A fitted model's guesses for known or invented materials (not calculations)

* Zn15Mg15YLiO32 [P4/mmm, No. 123]: ML-r2SCAN shifted to the HSE06 gap α_dir(589 nm) 0.0 per μm
* Be2Mg4Sr6Si3Ge3 [P1, No. 1]: ML-r2SCAN shifted to the HSE06 gap α_dir(589 nm) 42.3 per μm
* Sc2LiRbO4 [C2/m, No. 12]: ML-r2SCAN+rVV10 shifted to the HSE06 gap α_dir(589 nm) 0.0 per μm
* PuBaS3 [Pm-3m, No. 221]: ML-r2SCAN shifted to the HSE06 gap α_dir(589 nm) 22.7 per μm
* MgNi2P2O8 [C2/c, No. 15]: ML-r2SCAN+U shifted to the HSE06 gap α_dir(589 nm) 0.0 per μm
* ZnSi5H19C10N3O2 [Pc]: ML-r2SCAN+rVV10 shifted to the HSE06 gap α_dir(589 nm) 0.0 per μm
* CdV2Ta2Mg3O12 [P-1, No. 2]: ML-r2SCAN shifted to the HSE06 gap α_dir(589 nm) 0.0 per μm
* CuCeNa2F8 [P-1, No. 2]: ML-r2SCAN shifted to the HSE06 gap α_dir(589 nm) 0.0 per μm